crystal & space group & case & method & remark & E_f(q = -1, E_F = E_VBM) [eV] \\
\hline
Ba4Te3S & Pmn2_1 & sulfur vacancy (VS), under the most favorable growth conditions for the defect & ML-r2SCAN+rVV10 with HSE06 band edges & further charges may be stable & 3.41 \\
BiNaSe2 & Pnma & native sodium interstitial (Na_i), under the most favorable growth conditions for the defect & ML-r2SCAN+rVV10 with HSE06 band edges & further charges may be stable & 3.38 \\
CdCu2GeSe3S & Cm & yttrium substitutional on cadmium (YCd), under the most favorable growth conditions for the defect & ML-r2SCAN with HSE06 band edges & further charges may be stable & 3.45 \\
SnAg2BaSeS3 & P1 & oxygen substitutional on sulfur (OS), under the most favorable growth conditions for the defect & ML-r2SCAN+rVV10 with HSE06 band edges & further charges may be stable & 2.55 \\
Ga4HgP4Se & R3m & yttrium substitutional on mercury (YHg), under the most favorable growth conditions for the defect & ML-r2SCAN with HSE06 band edges & further charges may be stable & 4.18 \\
MgCuLaS3 & P2_1/m & fluorine substitutional on sulfur (FS), under the most favorable growth conditions for the defect & ML-r2SCAN+rVV10 with HSE06 band edges & further charges may be stable & 4.37 \\
Fr2CeGdHg2Se3S3 & R-3 & Gd vacancy, in the growth that favours it most & ML-r2SCAN+rVV10 with HSE06 band edges & further charges may be stable & 3.22 \\
Ba2Lu2(B2O5)(BO3)2 & P21 & B vacancy, in the growth that favours it most & ML-r2SCAN with HSE06 band edges & further charges may be stable & 5.82 \\
AgInBe12S17 & Imm2 & native indium interstitial (In_i), under the most favorable growth conditions for the defect & ML-r2SCAN with HSE06 band edges & further charges may be stable & 6.06 \\
CdAg2GeSe4 & I-4 & fluorine substitutional on selenium (FSe), under the most favorable growth conditions for the defect & ML-r2SCAN with HSE06 band edges & further charges may be stable & 2.33 \\
TiBaF6 & R-3m & oxygen substitutional on fluorine (OF), under the most favorable growth conditions for the defect & ML-r2SCAN with HSE06 band edges & further charges may be stable & 5.58 \\
MgZn2(AsO4)2 & P21/c & Zn on Mg's site, in the growth that favours it most & ML-r2SCAN with HSE06 band edges & further charges may be stable & 5.50 \\
Cd2Ge2AsP3 & C2 & phosphorus-on-germanium antisite (PGe), under the most favorable growth conditions for the defect & ML-r2SCAN with HSE06 band edges & further charges may be stable & 2.97 \\
BeMg2Se3 & Cc & magnesium vacancy (VMg), under the most favorable growth conditions for the defect & ML-r2SCAN+rVV10 with HSE06 band edges & further charges may be stable & 3.07 \\
O₄PbU & Pbcm & Rh atom occupying a U lattice site, growth conditions most conducive to defect formation & ML-r2SCAN with HSE06 band edges & further charges may be stable & 4.02 \\
Ga2ZnSiAs4 & I-42m & carbon substitutional on arsenic (CAs), under the most favorable growth conditions for the defect & ML-r2SCAN with HSE06 band edges & further charges may be stable & 2.67 \\
ZnGeAsP & Cc & Sn on As's site, in the growth that favours it most & ML-r2SCAN with HSE06 band edges & further charges may be stable & 1.92 \\
YZnPO & R-3m & Al on Zn's site, in the growth that favours it most & ML-r2SCAN with HSE06 band edges & further charges may be stable & 3.97 \\
PbTe & Fm-3m & lithium substitutional on lead (LiPb), under the most favorable growth conditions for the defect & ML-r2SCAN+rVV10 with HSE06 band edges & further charges may be stable & 0.45 \\
BaAg2SnS4 & P3121 & F on S's site, in the growth that favours it most & ML-r2SCAN with HSE06 band edges & further charges may be stable & 2.65 \\
GaAlTeBrCl3 & Pc & tellurium-on-bromine antisite (TeBr), under the most favorable growth conditions for the defect & ML-r2SCAN+rVV10 with HSE06 band edges & further charges may be stable & 2.95 \\
RePbO4Cl & Pmn2_1 & fluorine substitutional on oxygen (FO), under the most favorable growth conditions for the defect & ML-r2SCAN with HSE06 band edges & further charges may be stable & 4.92 \\
SnBa3Te & Pnma & magnesium substitutional on barium (MgBa), under the most favorable growth conditions for the defect & ML-r2SCAN+rVV10 with HSE06 band edges & further charges may be stable & 1.72 \\
GaCdPS & R3m & oxygen substitutional on phosphorus (OP), under the most favorable growth conditions for the defect & ML-r2SCAN+rVV10 with HSE06 band edges & further charges may be stable & 3.90 \\